## KBiTe2 (No. 227)
ML-r2SCAN results
electronic permittivity by r2SCAN: 10.6

## FrHgF3 (No. 139)
ML-HSE06 results
electronic permittivity: 2.75

## Rb2Ca4SiO3F8 (No. 60)
ML-HSE06 results
electronic permittivity: 2.25

## MgTiO3 (R-3)
ML-PBE0 results
electronic permittivity: 4.02